| compound | space group | system | functional | remark | result |
|---|---|---|---|---|---|
| NiGe(101) [Pnma] on top of Se(10-10) [P3<sub>1</sub>21] | - | - | ML-r2SCAN+rVV10 | this method failed a lab check | work of separation W<sub>sep</sub> 1.49 J/m² |
| zinc tin nitride (ZnSnN<sub>2</sub>) | R-3, no. 148 | - | ML-DFT (r2SCAN) | - | estimated band gap 0.39 eV |
| melt-quenched amorphous La<sub>0.93</sub>Hf<sub>0.07</sub>O<sub>0.267</sub>N<sub>0.845</sub> | - | - | ML-DFT (r2SCAN) | a learned potential made the glass | zero-frequency dielectric constant 28.0 |
| YPd<sub>4</sub>Au<sub>3</sub> | Pmma, no. 51 | - | ML-DFT (r2SCAN) | - | plasma frequency 4.08 eV |
| ZrCoPtIn | F-43m, no. 216 | - | ML-DFT (r2SCAN) | - | shear modulus 67 GPa |
| Y<sub>4</sub>PS<sub>2</sub> | C2/m, no. 12 | interstitial sulfur diffusion, path: the easiest | ML-r2SCAN on a learned potential's paths | - | migration barrier E<sub>m</sub> 1.59 eV |
| Nb<sub>2</sub>Zn<sub>3</sub>Pr<sub>3</sub> | Pmmm, no. 47 | - | ML-DFT (r2SCAN) | - | plasma frequency 3.09 eV |
| interface of InSb with In<sub>0.25</sub>Al<sub>0.75</sub>As<sub>0.1875</sub>Sb<sub>0.8125</sub> on InAs(001) | - | - | ML-HSE06+SOC | this method failed a lab check | barrier height for holes going from InSb to In<sub>0.25</sub>Al<sub>0.75</sub>As<sub>0.1875</sub>Sb<sub>0.8125</sub> 0.67 eV |
| interface of GaAs<sub>0.6875</sub>Sb<sub>0.3125</sub> with In<sub>0.6875</sub>Al<sub>0.1875</sub>Ga<sub>0.125</sub>As<sub>0.5</sub>P<sub>0.5</sub> on InP(001) | - | - | ML-HSE06+SOC | this method failed a lab check | barrier height for electrons going from GaAs<sub>0.6875</sub>Sb<sub>0.3125</sub> to In<sub>0.6875</sub>Al<sub>0.1875</sub>Ga<sub>0.125</sub>As<sub>0.5</sub>P<sub>0.5</sub> 0.03 eV |
| Y<sub>2</sub>MoO<sub>5</sub> | C2/m, no. 12 | - | ML-DFT (r2SCAN) | without LO-TO splitting | top zone-centre optical mode 737 cm^-1 |
| interface of SrHf<sub>0.25</sub>Ge<sub>0.75</sub>O<sub>3</sub> with KTa<sub>0.5</sub>Nb<sub>0.5</sub>O<sub>3</sub> on SrHf<sub>0.25</sub>Ge<sub>0.75</sub>O<sub>3</sub>(001) | - | - | an ML model of a dielectric-dependent hybrid+SOC | this method failed a lab check | barrier height for electrons going from SrHf<sub>0.25</sub>Ge<sub>0.75</sub>O<sub>3</sub> to KTa<sub>0.5</sub>Nb<sub>0.5</sub>O<sub>3</sub> -1.42 eV |
| Ca2IrAg | P4/mmm | - | ML-DFT (r2SCAN) | - | plasma frequency 4.32 eV |